Output of a DFT surrogate for known or invented materials (not simulated directly)

Compound, Symmetry, System, Theory, Remark, Result
Li₄ZrO₃(O₂), P31m, -, ML-r²SCAN+rVV10, -, bulk modulus 90 GPa
amorphous GeSbSe (atomic ratio Ge:Sb:Se = 24:64:12), -, -, ML-r²SCAN+rVV10, a learned potential made the glass, density 5.8 g/cm³
"Sc–a-Al₂O₃ interface, interfacial oxygen 7 nm⁻²", -, -, ML-r²SCAN, a learned potential made the glass; this method failed a lab check, effective work function 3.2 eV
amorphous FeHfB (atomic ratio Fe:Hf:B = 62:21:17), -, -, ML-r²SCAN, a learned potential made the glass; the modulus is about 15% above a fully relaxed glass's, Young's modulus 145 GPa
chalcopyrite copper aluminum ditelluride (110) surface, -, from the bulk band edges, ML-r²SCAN, -, ionization potential 5.0 eV
Zr₂N₂O, P-3m1, -, ML-r²SCAN, -, mean electron effective mass 0.6 electron masses
amorphous SbTeSe (atomic ratio Sb:Te:Se = 23:34:43), -, -, an ML model of a learned potential, -, density 5.4 g/cm³
B₈Sb₇Sc₂₄ (0001) surface, P3m1, -, ML-RPBE, -, adsorption energy of C by RPBE 1.6 eV
Bi₁₆Pt₇Rh, P6/mmm, -, ML-r²SCAN+rVV10, -, bulk modulus 91 GPa
Pb₄BiO₇, P2₁, -, ML-r²SCAN, -, mean electron effective mass 1.6 electron masses
Fm-3m CaF2(110) on I4/mmm Ba4As2O(001), -, -, ML-r²SCAN+rVV10 with HSE06 band edges, -, valence offset (film less substrate) -6.3 eV
Bi₄NbO₈Cl, Pbcn, -, ML-r²SCAN, -, formation energy -1.8 eV per atom
Zr₂Cu/InAlAs₂(001), -, -, ML-r²SCAN, -, interface energy -0.6 J/m²
CsCl-type NdZn(111)/monoclinic Li₃TaO₄(010), -, -, ML-r²SCAN+rVV10 with HSE06 band edges, this method failed a lab check; 4f levels left out, electron barrier 1.0 eV
amorphous FeWB (atomic ratio Fe:W:B = 53:17:30), -, -, ML-r²SCAN, a learned potential made the glass, formation energy 0.1 eV/atom
Al₃In₃SnGe₂O₁₅, Pbam, -, ML-HSE06, -, estimated band gap 3.8 eV
Rb₁₆InCo₇O₂₄, Cmce, -, ML-r²SCAN, -, shear modulus 17 GPa
V₃S, I-42m, -, ML-r²SCAN, -, bulk modulus 208 GPa
"amorphous Ta–Si–Zn–O (25.2 at.% Ta, 3 at.% Si, 1.5 at.% Zn and 70.4 at.% O)", -, -, ML-r²SCAN+rVV10, a learned potential made the glass, density 6.9 g/cm³
In0.3125Ga0.6875As0.25Sb0.75/In0.8125Ga0.1875As on InP(001), -, -, ML-HSE06 with spin–orbit coupling, this method failed a lab check, electron barrier from the first layer into the second -0.6 eV
Mg₂Au₅GeB₂, P4/mbm, -, ML-r²SCAN, -, plasma frequency 5.1 eV
Ca₂N/BiOCl monolayer junction, -, -, ML-r²SCAN+rVV10 with HSE06 band edges, this method failed a lab check, electron barrier -0.4 eV
orthorhombic PtGe₂(101) deposited on cubic CaS(100), -, -, ML-r²SCAN+rVV10, this method failed a lab check, work of separation 0.7 J/m²
LaBi₃Se₆, P2₁/m, "Hᵢ defect, at the defect's most favorable μ limit", ML-r²SCAN+rVV10 with HSE06 band edges, further charges may be stable, formation energy with Fermi level in mid gap 1.3 eV